Throughout this document, values are a machine-learned model's estimates of what the named functional would produce, not calculations or measurements. Some random noise has been added.

In the case of the amorphous Al0.9Mg0.1O1.45/SiGe(001) interface with one Cl atom in an interstitial position (remark: an idealized interface; a learned potential made the glass), the dopant segregation energy (positive if the dopant prefers the semiconductor interior to every interface site) from ML-estimated r2SCAN is about -2.8 eV.
For the LaPb3/Ge(001) heterointerface hosting the In-on-Ge substitution (remark: an idealized interface), the dopant segregation energy at the ML-estimated r2SCAN level of theory is -1.28 eV.
Using ML-estimated r2SCAN, we find that the segregation energy (best interface site versus semiconductor bulk, negative values favour pile-up) for substitutional Sn at the plane of contact between IrGe and Ge(110) (remark: an idealized interface) is -0.7 eV.
If ML-estimated HSE06 is used for the nearest-neighbour pair of the Pd adatom and one Co atom adsorbed on the sheet in monolayer WSe2, the resulting binding energy (cost of moving the two defects far apart, all species neutral) is 1.7 eV.
Entry for an interface between LaS (relaxed from COD 1539531) and Ge(001) containing interstitial vanadium (remark: an idealized interface): ML-estimated r2SCAN best-site segregation energy = about -1.3 eV.
The entry for the S interstitial at the plane of contact between Rh and Si(001) (remark: an idealized interface) records the ML-estimated r2SCAN dopant segregation energy (positive if the dopant prefers the semiconductor interior to every interface site) as about -1.9 eV.
[ML-estimated HSE06] The pair binding strength (energy by which the neutral pair lies below its separate neutral constituents) for Ge containing an extra Ni atom between lattice sites and B at a site normally held by Ge as nearest neighbours is 0.72 eV.
For Be occupying one Si site adjacent to a single N atom replacing Ge in SiGe, ordered as zinc blende (the real alloy is random) (remark: all defects neutral), we find the ML-estimated HSE06 pairwise binding energy to be 2.1 eV.
